A fitted model's guesses for known or invented materials (not first-principles results):

Task: estimate the ML-r²SCAN result for Sc2Cu4GaAl (Amm2).
Answer: characteristic Debye temperature Θ 400 K